Compound; Method; Remark; Result
interface of In₀.₃₇₅Ga₀.₆₂₅As₀.₆₈₇₅Sb₀.₃₁₂₅ with In₀.₅Ga₀.₅P₀.₃₁₂₅Sb₀.₆₈₇₅ grown on In₀.₃₇₅Ga₀.₆₂₅As(001); ML-HSE06 + SOC; this method failed a lab check; conduction band offset of In₀.₅Ga₀.₅P₀.₃₁₂₅Sb₀.₆₈₇₅ with respect to In₀.₃₇₅Ga₀.₆₂₅As₀.₆₈₇₅Sb₀.₃₁₂₅ 0.35 eV
non-crystalline Mg₀.₅₇Al₀.₂₄Si₀.₁Ta₀.₀₉Ox; an ML model of a learned potential; -; density 3.64 g/cm3